According to an ML model of a dielectric-dependent hybrid + spin-orbit coupling, the AgNbO3/Ba0.5Ca0.5TiO3 heterojunction, (001) orientation, at the in-plane lattice constant of CaHfO3 (remark: this method failed a lab check) has an Ev(AgNbO3) - Ev(Ba0.5Ca0.5TiO3) of 0.58 eV. According to ML-r2SCAN+rVV10, the (111) surface of Rb2MoO4 (Fd-3m) (from the bulk band edges) has a valence band maximum below the vacuum level of 5.24 eV.